Machine-learning estimates, not calculations

Formula; Symmetry; Case; Functional; Remark; Result
monoclinic HfO2; P21/c; C_O substitutional defect and Ni on the Hf sublattice side by side; ML-HSE06; shallow levels aren't counted; +1/0 charge-state transition energy above the VBM 3.28 eV
zinc-blende GaP; F-43m; complex of Li at a Ga site and a vacant Ga site; ML-estimated HSE06; -; binding energy at E_F = mid-gap -0.34 eV
rutile TiO2; -; Ru_i(+3); ML-predicted HSE06; -; kinetic barrier to long-range diffusion 2.16 eV
zinc-blende AlAs; -; substitutional Sn on the Al site with the Co_i defect as its nearest neighbour; ML-estimated HSE06; shallow levels aren't counted; +1/0 thermodynamic level (from VBM) 1.9 eV
2H-WSe2; -; interstitial H next to interstitial Na; ML-estimated HSE06; -; fixed-charge binding energy (q = 0) 0.23 eV
zinc-blende InP; -; nearest-neighbor pair of Ge at an In site and Ge on the In site; estimated HSE06; -; pair binding energy (Ge_In(+1) + Ge_In(+1) → Ge_In–Ge_In(+2)) -0.35 eV
germanium; -; N occupying one Ge site paired with Be on the Ge sublattice at nearest-neighbour distance; ML-predicted HSE06; -; neutral-state association energy 1.34 eV
rhombohedral LaAlO3; -; complex of a Fe atom occupying a La site and Zr in place of one La atom; estimated HSE06; shallow levels aren't counted; +3/+2 charge-state transition energy above the VBM 0.12 eV
zinc-blende SiGe; -; complex of one Sn atom in place of a host Ge atom and interstitial C at nearest-neighbour separation, an ordered alloy; estimated HSE06; -; binding energy at E_F = mid-gap 0.26 eV
monoclinic ZrO2; P21/c; complex of Te substituting for O and interstitial Cl; ML-HSE06; shallow levels aren't counted; transition level below conduction band (+1/0) 2.6 eV
β-Si3N4; P63/m; Zr substituting for Si in the first coordination shell of one Ag atom in place of a host Si atom; ML-estimated HSE06; shallow levels aren't counted; (-2/-3) level measured from the valence band maximum 2.93 eV
Si2N2O; -; Pd interstitial [+2], orthorhombic; surrogate HSE06; -; energy barrier for diffusion (excluding formation) 0.56 eV
low quartz (SiO2); -; first-neighbour pair formed by Al at a site normally held by Si and the N-on-O substitution; estimated HSE06; -; fixed-charge binding energy (q = +3) 3.19 eV
3C-SiC; F-43m; nearest-neighbor pair of a Cr_i interstitial and substitutional Sn on the C sublattice; ML-estimated HSE06; shallow levels aren't counted; energy of the +3/+2 transition below the conduction band bottom 1.95 eV
β-Ga2O3; -; complex of Sn substituting for Ga and a Li atom at an interstitial site; surrogate HSE06; -; binding energy of the complex formed via Sn_Ga(+1) + Li_i(+1) + 2 e⁻ → Sn_Ga–Li_i(0) -0.27 eV
θ-Al2O3; C2/m; nearest-neighbour configuration of one Cr atom in an interstitial position and H at an interstitial site; ML-predicted HSE06; -; fixed-charge binding energy for Cr_i(+3) + H_i(+1) → Cr_i–H_i(+4) -1.35 eV
bixbyite Y2O3; -; interstitially diffusing B with charge +1; ML-estimated r2SCAN; -; migration energy 1.68 eV
hexagonal La2O3; -; nearest-neighbor pair of interstitial Cr and substitutional C on the O sublattice; estimated HSE06; shallow levels aren't counted; transition level above valence band (+5/+4) 2.38 eV
zinc-blende CdTe; -; Al on the Cd sublattice and one O atom in an interstitial position on neighbouring sites; ML-estimated HSE06; -; energy gain upon Al_Cd(+1) + O_i(0) → Al_Cd–O_i(+1) 0.36 eV
HfSiO4; I41/amd; substitutional Re on the Si sublattice paired with a H_i interstitial; ML-estimated HSE06; shallow levels aren't counted; transition level above valence band (+4/+3) 1.93 eV
diamond; -; N on C's site next to Sb on C's site; ML-estimated HSE06; -; binding energy of the +1 complex 1.1 eV
cuprite Cu2O; -; complex of nitrogen replacing an oxygen atom and a vacancy on the oxygen site; surrogate HSE06; -; binding energy (positive if they attract) (N_O(0) + v_O(0) → N_O–v_O(0)) 0.08 eV
BAs; F-43m; +2 state of interstitial Be atoms, zinc-blende; estimated r2SCAN; -; energy barrier for diffusion (excluding formation) 1.14 eV
BN; F-43m; Cr_i interstitial beside C replacing a N atom; estimated HSE06; shallow levels aren't counted; 0/-1 charge-state transition energy above the VBM 5.37 eV
wurtzite GaN; -; Y atom at an interstitial site with charge +3; ML-r2SCAN; -; migration barrier 1.61 eV
wurtzite AlN; -; Fe_Al-Cr_i pair; estimated HSE06; shallow levels aren't counted; CBM-referenced depth of ε(+1/0) 2.78 eV
MgO; Fm-3m; nearest-neighbour configuration of Sc on the Mg sublattice and the H interstitial; ML-predicted HSE06; -; fixed-charge binding energy for Sc_Mg(+1) + H_i(-1) → Sc_Mg–H_i(0) 1.13 eV
wurtzite ZnO; -; As_O-Na_Zn complex; ML-predicted HSE06; shallow levels aren't counted; +1/0 transition level relative to the CBM (downward) 1.5 eV
zinc-blende ZnS; -; Si_Zn-Sn_Zn complex; ML-predicted HSE06; -; charge-neutral pair binding energy 0.71 eV
bixbyite In2O3; -; B on In's site next to interstitial Ni; ML-predicted HSE06; shallow levels aren't counted; ε(+2/+1) − E_V 2.13 eV
CuAu-I ordered InGaAs2; P-4m2; first-neighbour pair formed by a single La atom replacing Ga and Li at an interstitial site, an ordered alloy; ML-predicted HSE06; -; complex binding energy, La_Ga(0) + Li_i(+1) → La_Ga–Li_i(+1) 0.16 eV
zinc-blende GaAs; F-43m; Sn on Ga's site next to interstitial vanadium (V, which isn't a vacancy); surrogate HSE06; -; association energy (positive if bound) for Sn_Ga⁺ + vanadiumᵢ⁰ + e⁻ -> (Sn_Ga-vanadiumᵢ)⁰ 0.23 eV